Machine-learning estimates, not calculations

crystal & symmetry & case & method & migration barrier [eV] \\
\hline
3C-silicon carbide & - & Si-vacancy-assisted migration of Si-site Ru, charge state 0 & ML-predicted r2SCAN meta-GGA & 4.86 \\
polar orthorhombic hafnia & - & migration of the Au interstitial, charge state 0 & ML-estimated HSE06 hybrid DFT & 1.32 \\
Al2O3 & C2/m & Se migration by the interstitial mechanism, θ-phase, charge -2 & surrogate HSE06 hybrid DFT & 1.22 \\
InP & F-43m & Nb migration by the interstitial mechanism, zinc-blende, charge +2 & ML-predicted HSE06 hybrid DFT & 1.59 \\
α-quartz germania & - & migration of the W interstitial, charge state +1 & ML-predicted r2SCAN meta-GGA & 1.35 \\
In2O3 & Ia-3 & Nb migration by the interstitial mechanism, bixbyite, charge +2 & ML-predicted r2SCAN meta-GGA & 1.68 \\